{"compound": "melt-quenched amorphous Ga₂₈Sb₂₁Si₁₅Se₃₆", "method": "ML-r²SCAN+rVV10", "remark": "a learned potential made the glass", "Young modulus [GPa]": 42.9}
{"compound": "amorphous Al64La21Nb15 oxide", "method": "ML-r²SCAN+rVV10", "remark": "a learned potential made the glass", "Young modulus [GPa]": 113}
{"compound": "melt-quenched amorphous 27.4Ta₂O₅–52.2ZrO₂–20.4SiO₂ (mol%)", "method": "ML-r²SCAN+rVV10", "remark": "a learned potential made the glass", "Young modulus [GPa]": 100}
{"compound": "amorphous B41Co23H24C12 at 2.381 g/cm³", "method": "ML-r²SCAN+rVV10", "remark": "a learned potential made the glass", "Young modulus [GPa]": 255}
{"compound": "melt-quenched amorphous Si₂₃Zr₁₇S₃₂Se₂₈", "method": "ML-r²SCAN+rVV10", "remark": "a learned potential made the glass", "Young modulus [GPa]": 25.8}
{"compound": "melt-quenched amorphous Zr₄₃H₃₆Si₂₁ (mass density 2.353 g cm⁻³)", "method": "ML-r²SCAN+rVV10", "remark": "a learned potential made the glass", "Young modulus [GPa]": 132}
{"compound": "amorphous Al64Ba36 oxide", "method": "ML-r²SCAN+rVV10", "remark": "a learned potential made the glass", "Young modulus [GPa]": 70}
{"compound": "melt-quenched amorphous 62HfO₂–38SrO (mol%)", "method": "ML-r²SCAN+rVV10", "remark": "a learned potential made the glass", "Young modulus [GPa]": 97}